Sr6TiO8 (P21), Sr migration by the vacancy mechanism, charge: 2, path: the easiest | ML-r2SCAN on a learned potential's paths | activation energy for migration 0.98 eV
Mg10SrO10(OH)F (R3m) | ML-HSE06 hybrid DFT | predicted E_gap 5.14 eV
amorphous Ge57Si37Sr6 oxide | ML-r2SCAN+rVV10 (remark: a learned potential made the glass) | modulus of elasticity in tension 54 GPa
TiGe3N5 (Pnma) | ML-r2SCAN+rVV10 | bulk modulus 122 GPa
La3IrS2 (Fddd, #70) | ML-r2SCAN+rVV10 | predicted E_gap 0.00 eV
EuYbH2I2 (P4mm, #99) | ML-r2SCAN+rVV10 (remark: without LO-TO splitting) | top zone-centre optical mode 869 cm^-1
amorphous Zn62Si18Ge11B9 oxide | ML-r2SCAN meta-GGA (remark: a learned potential made the glass) | static relative permittivity 9.5
(110)-oriented Tl2PO2F3 surface (Pnma, #62) | ML-r2SCAN meta-GGA | E_surf 0.17 J/m2
TaMoNiB2 (Imm2, #44) | ML-r2SCAN meta-GGA | bulk modulus 304 GPa
RaNi3 (I4mm) | ML-r2SCAN meta-GGA | ΔHf 0.13 eV atom⁻¹
β-(AlxGa1−x)2O3 (x = 0.375)/β-Al1.25In0.5Ga0.25O3, coherently strained to (010)-oriented β-Al0.75In0.25GaO3 | an ML model of a dielectric-dependent hybrid + SOC (remark: this method failed a lab check) | valence-band edge of β-Al0.75Ga1.25O3 above that of β-Al1.25In0.5Ga0.25O3 0.17 eV
AlCrO3 (Pnma), (001) surface, from the bulk band edges | ML-r2SCAN+U | valence band maximum below the vacuum level 6.11 eV
BiSbTe3 (C2221, #20) | ML-r2SCAN+rVV10 | mean κ_lat at room temperature with no phonon–isotope scattering (r2SCAN phonon BTE) 1.06 W/(m·K)
RhAs2 (I4/mcm, #140) | ML-r2SCAN meta-GGA | bulk resistivity at room temperature 36.6 uOhm cm
1L ZrS3 in contact with Ir(111) | ML-r2SCAN+rVV10 with HSE06 band edges (remark: this method failed a lab check) | ΦBn 0.26 eV
Sr2ZrSe3O7 (Pmc21) | ML-r2SCAN+U | ΔHf -2.32 eV atom⁻¹
Mn5Te6W4O6 (P-1, #2) | ML-HSE06 hybrid DFT | predicted E_gap 0.22 eV
BaBiO3 (P21/c, #14), point defect C_O, growth conditions most conducive to defect formation | ML-r2SCAN with HSE06 band edges (remark: further charges may be stable) | E_form (EF at midgap) 7.13 eV
Si30.2La4.5Ta2.6O40.8N21.9 glass | ML-r2SCAN meta-GGA (remark: a learned potential made the glass) | predicted band gap Eg including band-tail states 2.82 eV
1L WSi2N4 in contact with Ca2N | ML-r2SCAN+rVV10 with HSE06 band edges (remark: this method failed a lab check) | ΦBn 0.20 eV
amorphous Ge28Te39Se33 | ML-r2SCAN+rVV10 (remark: a learned potential made the glass) | formation energy -0.06 eV atom⁻¹
Sn(100) coating on GaN(11−20) (wurtzite structure) | ML-r2SCAN+rVV10 with HSE06 band edges | ΦBn 1.03 eV
La6BiSe3S2 (C2/m, #12) | ML-r2SCAN+rVV10 | predicted E_gap 0.00 eV
Nd2LiSbTe5 (Pnma) | ML-r2SCAN+rVV10 | total (electronic + ionic) dielectric constant 40.0